{"formula": "BaAcCoN2", "sg": "Pnma", "case": "(101) surface", "xc": "ML-DFT (r2SCAN)", "ionization energy [eV]": 1.86}
{"formula": "ordered SnTe0.5S1.5", "sg": "P2_1", "case": "(001) facet", "xc": "ML-r2SCAN+rVV10", "ionization energy [eV]": 6.00}
{"formula": "Bi2Te2S", "sg": "P-3m1", "case": "(11-20) facet", "xc": "ML-DFT (r2SCAN)", "ionization energy [eV]": 5.12}
{"formula": "BaHg2As2", "sg": "I4_1/amd", "case": "(112) facet", "xc": "ML-r2SCAN+rVV10", "ionization energy [eV]": 4.43}
{"formula": "Ge4As2Se7", "sg": "R-3m", "case": "(0001) facet", "xc": "ML-r2SCAN+D4", "ionization energy [eV]": 4.90}
{"formula": "C16H20O3", "sg": "P-1", "case": "(100) facet", "xc": "ML-r2SCAN+rVV10", "ionization energy [eV]": 5.20}
{"formula": "Al2Te5", "sg": "C2/c", "case": "(20-1) facet", "xc": "ML-r2SCAN+rVV10", "ionization energy [eV]": 5.12}
{"formula": "Hg2ZnS3", "sg": "Imm2", "case": "(100) surface", "xc": "ML-DFT (r2SCAN)", "ionization energy [eV]": 5.96}